Q: What does ML-r²SCAN+rVV10 give for Cu(111) on RuO2(110) (rutile structure) (remark: this method failed a lab check)?
A: The work of separation is 2.0 J/m².

Task: estimate the ML-r²SCAN+rVV10 result for AlLa (P4/nmm).
Answer: direction-averaged coefficient of linear thermal expansion (CLTE) at 300 K 11 ppm/K

Task: estimate the ML-r²SCAN+rVV10 result for bilayer CrPt2Se4 (remark: this method failed a lab check).
Answer: work of separation 0.46 J/m²

Task: estimate the ML-DFT-r2SCAN result for trigonal Mg1 Zn2 (P-3m1).
Answer: ΔHf 0.0 eV atom⁻¹

Q: What does ML-DFT-PBEsol give for the (301) surface of TaPtBi (Pnma)?
A: The work function is 4.2 eV.

Q: What does ML-DFT-r2SCAN give for a (100)-oriented surface of tetragonal As3 Ge1 La2 Ni4 (P-4m2)?
A: The surface energy is 1.1 J/m².

Q: What does ML-DFT-r2SCAN give for triclinic Au1 Bi1 Ca1 Pt2 S7 (P-1)?
A: The electronic part of the relative permittivity (εel) is 11.

Task: estimate the ML-r²SCAN with HSE06 band edges result for the TaIr–4H-SiC(0001) interface (remark: this method failed a lab check).
Answer: n-type Schottky barrier 1.1 eV

Q: What does ML-r²SCAN+rVV10 give for monoclinic Ag2 O6 Te1 Zr1 (C2/m)?
A: The electron effective mass m* is 0.4 m_e.

Task: estimate the ML-DFT-r2SCAN result for non-crystalline Si17.2Nb8.9Mg3.6Zr3.3O66.9 (remark: a learned potential made the glass).
Answer: static relative permittivity 9

Task: estimate the ML-DFT-r2SCAN result for amorphous Si73V19Ta8 oxynitride with 18% N (remark: a learned potential made the glass).
Answer: predicted bandgap with tail states 2.2 eV

Task: estimate the ML-r²SCAN+rVV10 result for non-crystalline MgSbTeS (atomic ratio Mg:Sb:Te:S = 25:5:22:48) (remark: a learned potential made the glass).
Answer: formation energy -0.6 eV atom⁻¹

Q: What does ML-r²SCAN+rVV10 give for non-crystalline BiInTe (atomic ratio Bi:In:Te = 32:18:50) (remark: a learned potential made the glass)?
A: The Young's modulus of elasticity is 25 GPa.

Task: estimate the ML-r²SCAN+rVV10 result for a LiPd(10-10) (P-6m2)/PdAg3(100) (Pm-3m) junction (remark: this method failed a lab check).
Answer: work of separation 2.8 J/m²

Q: What does ML-r²SCAN+rVV10 give for non-crystalline Si29.1Ba12.8Al2.2O19.6N36.4 (remark: a learned potential made the glass)?
A: The formation energy is -1.9 eV atom⁻¹.

Q: What does an ML model of the study of a defect (r²SCAN, against HSE06's band edges) give for a substitutional Te impurity at the Zr site in orthorhombic zirconium(IV) oxide (ZrO2) (Pca21) (remark: further charges may be stable)?
A: The defect formation energy at mid-gap under the most favorable growth conditions is 2.0 eV.

Q: What does ML-DFT-r2SCAN give for orthorhombic Al1 Li1 O12 P4 (Pbcn)?
A: The electron effective mass m* is 0.5 m_e.

Q: What does ML-r²SCAN+rVV10 give for a (310)-oriented surface of tetragonal Sb1 Te4 Th1 Y4 (I4/m)?
A: The work function is 3.1 eV.

Task: estimate the ML-DFT-r2SCAN result for a (301)-oriented surface of tetragonal B2 Zr3 (P4/mbm).
Answer: work function 3.4 eV

Task: estimate the ML-r²SCAN+rVV10 result for non-crystalline B26.5Al16.2O43.5N13.7 (remark: a learned potential made the glass).
Answer: formation energy -2.3 eV atom⁻¹

Task: estimate the ML-DFT-HSE06 result for a substitutional Se impurity at the Cl site in monoclinic Cl3 Nb1 S1 (P2/c) (remark: further charges may be stable).
Answer: (0/1-) acceptor level above the valence band 1.3 eV

Task: estimate the ML-DFT-r2SCAN result for the (100) surface of BaMo2O7 (Cmc21).
Answer: ionization energy 7.3 eV

Task: estimate the ML-r²SCAN+rVV10 result for Pnma Ni2Ge(101) on Cmcm Ta3N5(110) (remark: this method failed a lab check).
Answer: work of separation 2.0 J/m²

Task: estimate the ML-r²SCAN+rVV10 result for non-crystalline La23.5Sn7.4Te6.3O62.8 (remark: a learned potential made the glass).
Answer: Young's modulus of elasticity 74 GPa